formula & theory & remark & work of separation [J/m²] \\
\hline
bilayer Bi2Te2Se & ML-r²SCAN+rVV10 & this method failed a lab check & 0.294 \\
P2Ge3 bilayer & ML-r²SCAN+rVV10 & this method failed a lab check & 0.360 \\
LuBr2 bilayer & ML-r²SCAN+rVV10 & this method failed a lab check & 0.204 \\
Ta2NiSe6 bilayer & ML-r²SCAN+rVV10 & this method failed a lab check & 0.336 \\
SeO2 bilayer & ML-r²SCAN+rVV10 & this method failed a lab check & 0.340 \\
Au2Te3O10 bilayer & ML-r²SCAN+rVV10 & this method failed a lab check & 0.583 \\
bilayer SnSb2Te4 & ML-r²SCAN+rVV10 & this method failed a lab check & 0.326 \\
PdS bilayer & ML-r²SCAN+rVV10 & this method failed a lab check & 0.496 \\
bilayer TaS2Ni2 & ML-r²SCAN+rVV10 & this method failed a lab check & 0.395 \\
bilayer Ni2SbTe2 & ML-r²SCAN+rVV10 & this method failed a lab check & 0.423 \\
bilayer HfS2 & ML-r²SCAN+rVV10 & this method failed a lab check & 0.273 \\
bilayer ZrTe3 & ML-r²SCAN+rVV10 & this method failed a lab check & 0.376 \\
Mn3S4 bilayer & ML-r²SCAN+rVV10 & this method failed a lab check & 0.434 \\
bilayer TaSe2Cl2 & ML-r²SCAN+rVV10 & this method failed a lab check & 0.234 \\
bilayer CuBr & ML-r²SCAN+rVV10 & this method failed a lab check & 0.279 \\
TaRuS4 bilayer & ML-r²SCAN+rVV10 & this method failed a lab check & 0.364 \\